Surrogate-model predictions

RbSmS2(0001) with a PdCoO2(01-15) overlayer; ML-predicted r2SCAN+rVV10 (remark: this method failed a lab check: work of separation); work of separation (WoS) 0.67 J/m2
Pbam Y4C5(010) on Fm-3m PbSe(111); ML-predicted r2SCAN+rVV10 (remark: this method failed a lab check: work of separation); work of separation (WoS) 1.33 J/m2
interface between W(110) and olivine-structured BeAl2O4(101); ML-predicted r2SCAN+rVV10 (remark: this method failed a lab check: a work of adhesion's change between two substrates); interfacial cleavage energy 2.09 J/m2
PbSe(111) with a VH2(111) overlayer; ML-predicted r2SCAN+rVV10 (remark: this method failed a lab check: work of separation); work of separation (WoS) 0.46 J/m2
RbI(110) with a ScPtSb(110) overlayer; ML-predicted r2SCAN+rVV10; work of separation (WoS) 0.45 J/m2
P63/mmc BN(0001) on R-3m Bi2Se3(0001); ML-predicted r2SCAN+rVV10; work of separation (WoS) 0.28 J/m2
NaYS2(10-14) with an Ir(100) overlayer; ML-predicted r2SCAN+rVV10 (remark: this method failed a lab check: work of separation); work of separation (WoS) 1.72 J/m2
P6/mmm FeSn(10-10) on I4/mcm CsN3(101); ML-predicted r2SCAN+rVV10 (remark: this method failed a lab check: work of separation); work of separation (WoS) 0.49 J/m2
Pt2Ge3(100) with a ScSb(100) overlayer; ML-predicted r2SCAN+rVV10; work of separation (WoS) 1.92 J/m2
interface between Al(001) and V-ended cubic perovskite-structured SrVO3(001); ML-predicted r2SCAN+rVV10 (remark: this method has passed no lab check, and failed one on pairs that react); interfacial cleavage energy 1.59 J/m2
ZnSe(110) with an InGaN2(100) [wurtzite (11-20)] overlayer; ML-predicted r2SCAN+rVV10; work of separation (WoS) 0.72 J/m2
OsAl2(001) with a BeS(100) overlayer; ML-predicted r2SCAN+rVV10; work of separation (WoS) 1.44 J/m2